Machine-learning estimates for real and hypothetical materials

intermetallic Mg6SnPdRh (P-6m2) / ML-r2SCAN / ε2^inter(1.5 eV): 23